Surrogate-model predictions

ML-HSE06 hybrid DFT predicts that a defect pair of a Ni substitutional on B and a Zn substitutional on B in h-BN in P6₃/mmc, No. 194 has a binding energy (Ni_B (q = +1) + Zn_B (q = 0) -> (Ni_B-Zn_B) (q = +1), positive means attraction) of 1.01 eV. ML-HSE06 hybrid DFT gives a defect pair of a Zn substitutional on Si and a vacant O site in alpha-quartz SiO₂ in P3₂21, No. 154 a binding energy (Zn_Si (q = -2) + Va_O (q = +2) -> (Zn_Si-Va_O) (q = 0), positive means attraction) of 5.17 eV. ML-estimated HSE06 hybrid DFT gives a defect pair of substitutional As and an interstitial Cu atom in c-Si (remark: shallow levels aren't counted) a trap level Et − Ev (+1/0) of 0.76 eV. ML-HSE06 hybrid DFT gives La on Si's site next to Lu on Si's site in beta-Si3N4 in P63/m (remark: shallow levels aren't counted) a trap level Et − Ev (+2/+1) of 0.03 eV. ML-estimated r2SCAN meta-GGA predicts that interstitial Pd (Pdᵢ) diffusion in YOF in R3̄m, No. 166 (rhombohedral, doubly positive) has a migration barrier of 1.83 eV. surrogate HSE06 hybrid DFT gives a defect pair of a N substitutional on O and an interstitial Co atom in monoclinic HfO₂ a binding energy (N_O (q = 0) + Coᵢ (q = +2) -> (N_O-Coᵢ) (q = +2), positive means attraction) of 1.37 eV. ML-HSE06 hybrid DFT predicts that a defect pair of a Nb substitutional on Ge and an interstitial Ni atom in rutile GeO₂ has a binding energy (neutral pair from neutral constituents, positive means attraction) of 0.28 eV. ML-HSE06 hybrid DFT gives a defect pair of an As substitutional on N and a Ta substitutional on Ga in wurtzite GaN (remark: shallow levels aren't counted) a trap level Et − Ev (+1/0) of 2.82 eV.